Estimated by a model fitted to DFT

- 4H-silicon carbide, Zn–Be complex (Zn_Si–Be_Si): ML-predicted HSE06 (remark: shallow levels aren't counted) (-2/-1) thermodynamic transition level above the valence band edge 0.87 eV
- monoclinic zirconium dioxide, N–C complex (N_i–C_O): ML-estimated HSE06 (remark: shallow levels aren't counted) (+5/+7) thermodynamic transition level above the valence band edge 0.97 eV